ML-r2SCAN predicts that Y2Cu2Sb (No. 164) has an interband ε2 at 0.75 eV of 21.
ML-r2SCAN predicts that La2Cu3ZnAl4 (No. 115) has an interband ε2 at 0.75 eV of 36.
ML-r2SCAN predicts that La2Rh4ZnGe3 (No. 115) has an interband ε2 at 0.75 eV of 45.
ML-r2SCAN predicts that Ca3AlO (Pm-3m) has an interband ε2 at 0.75 eV of 2.6.
ML-r2SCAN gives Zr2Pt3Sn2 (No. 160) an interband ε2 at 0.75 eV of 12.
ML-r2SCAN gives NbRuIrZn (No. 216) an interband ε2 at 0.75 eV of 17.
ML-r2SCAN predicts that Ni31Ga (No. 139) has an interband ε2 at 0.75 eV of 39.
ML-r2SCAN predicts that Hf4Zr2Zn3In3 (No. 99) has an interband ε2 at 0.75 eV of 39.
ML-r2SCAN gives Sr2Al2Zn15 (No. 166) an interband ε2 at 0.75 eV of 73.
ML-r2SCAN gives RuAu3Ga2 (No. 123) an interband ε2 at 0.75 eV of 45.
ML-r2SCAN gives Mg3PtAu2Si3 (No. 189) an interband ε2 at 0.75 eV of 35.
ML-r2SCAN gives Sr2ZnGa4Cu4Ni2Ag (No. 156) an interband ε2 at 0.75 eV of 35.